Machine-learned estimates follow: all values approximate what the named method would give, and none is a calculation or measurement. Some random noise has been added.

System: In(101)/B-type pentoxide-structured Ta₂O₅(111) with an amount of fluorine equivalent to 1.00 ML between film and substrate (remark: this method failed a lab check: a work of adhesion's change between two substrates); functional: estimated r2SCAN+rVV10; separation energy per unit area (after relaxation, impurity kept on the side that minimizes the energy): 1.1 J/m^2.
Question: For Co(0001) in contact with sinoite-structured Si₂N₂O(110) across an interface containing an amount of fluorine equivalent to 0.40 ML (remark: not checked against measurements), what is the separation energy per unit area (after relaxation, impurity kept on the side that minimizes the energy) in estimated DFT (r2SCAN)? Answer: 1.2 J/m^2.
Estimated r2SCAN+rVV10 predicts the relaxed work of separation (cost per unit area of detaching the film, with the impurity on the more favourable face) for a film of Ag(111) on rutile-structured RuO₂(110) with silicon at 4.3 atoms per nm² at the interface (remark: this method has passed no lab check, and failed one on pairs that react) to be 1.3 J/m^2.
The estimated DFT (r2SCAN) result for the relaxed work of separation (impurity left on the energetically preferred surface) of Sb(0001) in contact with A-type sesquioxide-structured La₂O₃(0001) across an interface containing 1 ML of carbon (remark: not checked against measurements) is 0.0 J/m^2.
The estimated r2SCAN+rVV10 functional places the relaxed work of separation (cost per unit area of detaching the film, with the impurity on the more favourable face) for a layer of Pd(001) on a substrate of Al₂O₃(11-20) (corundum type) with 12.6 atoms/nm² of magnesium sandwiched between them (remark: this method failed a lab check: a work of adhesion's change between two substrates) at 1.9 J/m^2.
In the case of an interface holding an amount of sulfur equivalent to 0.44 ML between Pd(001) and delafossite-structured PdCoO₂(01-12) (remark: not checked against measurements), the relaxed separation work (lower of the values for leaving the impurity on the film or on the substrate) from estimated DFT (r2SCAN) is 0.6 J/m^2.
Method: estimated DFT (r2SCAN); property: relaxed separation work (lower of the values for leaving the impurity on the film or on the substrate); structure: B-terminated aluminium diboride-structured HfB₂(0001) coated with Al₃Sc(111), with a sheet density of 5.4e14 oxygen atoms per cm² at the boundary (remark: not checked against measurements); value: 1.6 J/m^2.
